Calculated results with some random noise added

## monoclinic ZrO2 (space group P21/c), Sr on Zr's site next to interstitial F
approximate HSE06 results
remark: Sr_Zr–F_i(0) can rearrange into a lower defect; the host may rearrange around Sr_Zr–F_i(0); Sr_Zr–F_i(-1) can rearrange into a lower defect; the host may rearrange around Sr_Zr–F_i(-1); Sr_Zr–F_i can rearrange into a lower defect
energy of the 0/-1 transition above the valence band top: 0.55 eV

## hafnon, HfSiO4, nearest-neighbor pair of a vacancy on the hafnium site and silicon substituting for hafnium
approximate HSE06 results
remark: Si_Hf–v_Hf(-4) may not be converged
transition level below conduction band (-2/-4): 5.23 eV

## polar orthorhombic HfO2 (space group Pca21), Y_Hf-V_O complex
approximate HSE06 results
thermodynamic charge transition level (+2/+1) from the valence band: 0.46 eV

## Hf0.5Zr0.5O2 in hafnia's polar orthorhombic form, with Hf and Zr in alternate (001) planes, Mg on Hf's site next to Ti on Hf's site
approximate HSE06 results
remark: the host may rearrange around Mg_Hf–Ti_Hf(+1); the host may rearrange around Mg_Hf(+1); a lower state of Mg_Hf(+1) may be missing
reaction energy gain for Mg_Hf(+1) + Ti_Hf(0) → Mg_Hf–Ti_Hf(+1): 0.05 eV